Calculated results with some random noise added

approximate HSE06 gives a vacant Zn site beside N on the O site in wurtzite ZnO (P63mc) (remark: N_O–v_Zn can rearrange into a lower defect) a charge-neutral pair binding energy of 2.54 eV.

approximate HSE06 predicts that an Al_Zr substitution next to a missing oxygen atom in monoclinic ZrO2 has a binding energy (positive if they attract) (Fermi level at the conduction band's bottom) of -0.06 eV.